Surrogate-model predictions for real and hypothetical materials

At the ML-r²SCAN+rVV10 with HSE06 band edges level, an orthorhombic Nb3B4(001) contact on tetragonal MnF2(100) (remark: this method failed a lab check) shows a φBn of 2.2 eV.
According to ML-r²SCAN+rVV10 with HSE06 band edges, Fm-3m Al(100) on C2/c CaAl4O7(100) (remark: this method failed a lab check) has a φBn of 1.7 eV.
According to ML-r²SCAN+rVV10 with HSE06 band edges, an orthorhombic IrSi(101) contact on InSe(0001) (P-6m2) (remark: this method failed a lab check) has a φBn of 0.0 eV.
At the ML-r²SCAN+rVV10 with HSE06 band edges level, a trigonal TiTe2(0001) contact on monoclinic Ba3P14(010) (remark: this method failed a lab check) shows a φBn of 1.4 eV.
According to ML-r²SCAN+rVV10 with HSE06 band edges, I4/mcm CuAl2(101) on R-3m LiRhO2(0001) (remark: this method failed a lab check) has a φBn of 1.8 eV.
At the ML-r²SCAN+rVV10 with HSE06 band edges level, a cubic LaTe(100) contact on cubic GeTe(110) (remark: this method failed a lab check) shows a φBn of 0.1 eV.
At the ML-r²SCAN+rVV10 with HSE06 band edges level, a hexagonal NiSb(10-11) contact on hexagonal LiO(0001) (remark: this method failed a lab check) shows a φBn of 3.0 eV.
At the ML-r²SCAN+rVV10 with HSE06 band edges level, a cubic PrHg(111) contact on orthorhombic AgCu2PS4(010) (remark: this method failed a lab check; 4f levels left out) shows a φBn of 1.4 eV.
At the ML-r²SCAN+rVV10 with HSE06 band edges level, a cubic Mo3Ge(110) contact on cubic Dy2O3(110) (remark: this method failed a lab check; 4f levels left out) shows a φBn of 1.4 eV.
At the ML-r²SCAN+rVV10 with HSE06 band edges level, a cubic Nb3Pt(110) contact on InSe(0001) (P-6m2) (remark: this method failed a lab check) shows a φBn of 0.7 eV.
According to ML-r²SCAN+rVV10 with HSE06 band edges, a cubic CoSi2(111) contact on orthorhombic Sr2GeSe4(010), coincidence cell 3 (remark: this method failed a lab check) has a φBn of 1.1 eV.
According to ML-r²SCAN+rVV10 with HSE06 band edges, a monoclinic Ta6S(10-1) contact on cubic Mg3P2(100) (remark: this method failed a lab check) has a φBn of 0.4 eV.
At the ML-r²SCAN+rVV10 with HSE06 band edges level, Fm-3m Co2MnSi(110) on P-6m2 GaSe(0001), fit 2 (remark: this method failed a lab check) shows a φBn of 0.5 eV.
According to ML-r²SCAN+rVV10 with HSE06 band edges, a cubic LuMg(110) contact on orthorhombic YScO3(001), coincidence cell 2 (remark: this method failed a lab check) has a φBn of 1.9 eV.
According to ML-r²SCAN+rVV10 with HSE06 band edges, a cubic YSe(100) contact on trigonal SiO2(01-11) (remark: this method failed a lab check) has a φBn of 2.5 eV.
At the ML-r²SCAN+rVV10 with HSE06 band edges level, a tetragonal NbPd3(001) contact on tetragonal AlInAs2(001) [zincblende (100)] (remark: this method failed a lab check) shows a φBn of 0.6 eV.
At the ML-r²SCAN+rVV10 with HSE06 band edges level, a hexagonal Be(10-10) contact on orthorhombic Gd3NbO7(100) (remark: this method failed a lab check; 4f levels left out) shows a φBn of 0.6 eV.
At the ML-r²SCAN+rVV10 with HSE06 band edges level, a cubic Ag(110) contact on cubic Lu2O3(110) (remark: this method failed a lab check) shows a φBn of 2.4 eV.
At the ML-r²SCAN+rVV10 with HSE06 band edges level, R-3c LaCuO3(11-20) on P-3m1 BaMg2P2(0001) (remark: this method failed a lab check) shows a φBn of 1.2 eV.
According to ML-r²SCAN+rVV10 with HSE06 band edges, a cubic TaC(100) contact on rhombohedral CuInO2(01-12) (remark: this method failed a lab check) has a φBn of 0.2 eV.
At the ML-r²SCAN+rVV10 with HSE06 band edges level, an orthorhombic Ru4Si3(001) contact on monoclinic YNbO4(010) (remark: this method failed a lab check) shows a φBn of 0.7 eV.
According to ML-r²SCAN+rVV10 with HSE06 band edges, a monoclinic MoTe2(001) contact on orthorhombic SiSe2(100) (remark: this method failed a lab check) has a φBn of 1.1 eV.
According to ML-r²SCAN+rVV10 with HSE06 band edges, Pnnm CrB4(001) on Pmc21 AlGaN2(110) [wurtzite (10-10)], fit 2 (remark: this method failed a lab check) has a φBn of 1.7 eV.
According to ML-r²SCAN+rVV10 with HSE06 band edges, a cubic Au(111) contact on cubic RbAu(110) (remark: this method failed a lab check) has a φBn of 0.1 eV.
At the ML-r²SCAN+rVV10 with HSE06 band edges level, P42/n Zr3Si(110) on I222 Ag2BaSnS4(010), fit 3 (remark: this method failed a lab check) shows a φBn of 0.7 eV.
At the ML-r²SCAN+rVV10 with HSE06 band edges level, a cubic LaMg(111) contact on tetragonal AgAlTe2(110) (remark: this method failed a lab check) shows a φBn of 0.7 eV.
At the ML-r²SCAN+rVV10 with HSE06 band edges level, a rhombohedral Sb(0001) contact on orthorhombic BaGeO3(001) (remark: this method failed a lab check) shows a φBn of 2.4 eV.
At the ML-r²SCAN+rVV10 with HSE06 band edges level, a tetragonal BaNb4O6(001) contact on tetragonal CuGaS2(103) (remark: this method failed a lab check) shows a φBn of 1.0 eV.
According to ML-r²SCAN+rVV10 with HSE06 band edges, a hexagonal Zr(0001) contact on trigonal GaPO4(10-10), coincidence cell 2 (remark: this method failed a lab check) has a φBn of 0.6 eV.
At the ML-r²SCAN+rVV10 with HSE06 band edges level, a hexagonal C(0001) contact on orthorhombic FeAs2(101) (remark: this method failed a lab check) shows a φBn of 0.7 eV.
According to ML-r²SCAN+rVV10 with HSE06 band edges, Fm-3m NiSi2(111) on P4/nmm PrOI(001) (remark: this method failed a lab check; 4f levels left out) has a φBn of 1.9 eV.
According to ML-r²SCAN+rVV10 with HSE06 band edges, a tetragonal Ti5Te4(110) contact on orthorhombic Zn2SnO4(001) [spinel (100)] (remark: this method failed a lab check) has a φBn of -0.1 eV.